Learned estimates of DFT results for real and hypothetical materials (not simulated directly)

Calculations on rhombohedral LiPb(011̄2) deposited on cubic BaS(100), coincidence cell 2 with ML-r2SCAN+rVV10 with HSE06 band edges (remark: this method failed a lab check) yield an electron barrier of 0.52 eV.

Calculations on Fm-3m Ir(111) on Fm-3m LaN(100) with ML-r2SCAN+rVV10 with HSE06 band edges (remark: this method failed a lab check) yield an electron barrier of -0.17 eV.

With ML-r2SCAN+rVV10 with HSE06 band edges, we obtain for cubic Pd₃Sn(110) deposited on monoclinic AlGa₃N₄(010) [wurtzite (11-20)] (remark: this method failed a lab check) an electron barrier of 1.85 eV.

With ML-r2SCAN+rVV10 with HSE06 band edges, we obtain for tetragonal Ta₅Ge₃(110) deposited on tetragonal BaZrN₂(001) (remark: this method failed a lab check) an electron barrier of -0.12 eV.

Calculations on cubic RhSi(100) deposited on rhombohedral InF₃(101̄4) with ML-r2SCAN+rVV10 with HSE06 band edges (remark: this method failed a lab check) yield an electron barrier of 1.30 eV.

With ML-r2SCAN+rVV10 with HSE06 band edges, we obtain for I4/mmm TiAl3(112) on P42/n Ag4SiO4(110) (remark: this method failed a lab check) an electron barrier of 0.37 eV.

With ML-r2SCAN+rVV10 with HSE06 band edges, we obtain for P63/mmc Co(0001) on Ia-3 Dy2O3(110) (remark: this method failed a lab check; 4f levels left out) an electron barrier of 2.00 eV.

With ML-r2SCAN+rVV10 with HSE06 band edges, we obtain for tetragonal NbAs(101) deposited on orthorhombic RbO(011), coincidence cell 2 (remark: this method failed a lab check) an electron barrier of 2.61 eV.

Calculations on tetragonal TaO₂(100) deposited on rhombohedral CaSnF₆(011̄2) with ML-r2SCAN+rVV10 with HSE06 band edges (remark: this method failed a lab check) yield an electron barrier of 0.86 eV.

Calculations on Im-3m Fe(110) on Fm-3m RbI(100), fit 3 with ML-r2SCAN+rVV10 with HSE06 band edges (remark: this method failed a lab check) yield an electron barrier of 1.37 eV.

Calculations on fcc Pd(100) deposited on 2H-AgAlO₂(101̄0) with ML-r2SCAN+rVV10 with HSE06 band edges (remark: this method failed a lab check) yield an electron barrier of 1.12 eV.

With ML-r2SCAN+rVV10 with HSE06 band edges, we obtain for Fm-3m TaN(100) on P4/nmm TmOI(001) (remark: this method failed a lab check; 4f levels left out) an electron barrier of 0.36 eV.

With ML-r2SCAN+rVV10 with HSE06 band edges, we obtain for Pm-3m SrMg(110) on P63mc CdS(11-20) (remark: this method failed a lab check) an electron barrier of -0.10 eV.

With ML-r2SCAN+rVV10 with HSE06 band edges, we obtain for C15 NdMg₂(100) deposited on orthorhombic BiInO₃(110) (remark: this method failed a lab check; 4f levels left out) an electron barrier of 1.31 eV.

With ML-r2SCAN+rVV10 with HSE06 band edges, we obtain for cubic YPt₃(100) deposited on α-Mg₃Sb₂(0001) (remark: this method failed a lab check) an electron barrier of 0.16 eV.

Calculations on monoclinic NbAs₂(201̄) deposited on tetragonal Si₃Ge(110) [diamond structure (100)] with ML-r2SCAN+rVV10 with HSE06 band edges (remark: this method failed a lab check) yield an electron barrier of 0.36 eV.

Calculations on tetragonal SrGa₄(112) deposited on monoclinic Ba₃P₁₄(011) with ML-r2SCAN+rVV10 with HSE06 band edges (remark: this method failed a lab check) yield an electron barrier of 0.69 eV.

Calculations on tetragonal CoSn₂(101) deposited on cubic ZnAl₂O₄(100) with ML-r2SCAN+rVV10 with HSE06 band edges (remark: this method failed a lab check) yield an electron barrier of 2.40 eV.

Calculations on fcc Au(100) deposited on orthorhombic LaYO₃(001) with ML-r2SCAN+rVV10 with HSE06 band edges (remark: this method failed a lab check) yield an electron barrier of 4.10 eV.

With ML-r2SCAN+rVV10 with HSE06 band edges, we obtain for fcc Rh(110) deposited on hexagonal CaIn₂P₂(101̄0), coincidence cell 2 (remark: this method failed a lab check) an electron barrier of 1.40 eV.

With ML-r2SCAN+rVV10 with HSE06 band edges, we obtain for hexagonal Zr(101̄0) deposited on hexagonal MoTe₂(0001) (remark: this method failed a lab check) an electron barrier of 0.43 eV.

With ML-r2SCAN+rVV10 with HSE06 band edges, we obtain for P6/mmm BaAg5(0001) on Cc Cu2SnS3(010) (remark: this method failed a lab check) an electron barrier of -0.03 eV.

Calculations on fcc Al(100) deposited on orthorhombic Zn₂SnO₄(010) [spinel (110)] with ML-r2SCAN+rVV10 with HSE06 band edges (remark: this method failed a lab check) yield an electron barrier of -0.17 eV.

Calculations on P4/mmm FeNi(101) on Pnma Sb2S3(100) with ML-r2SCAN+rVV10 with HSE06 band edges (remark: this method failed a lab check) yield an electron barrier of 0.76 eV.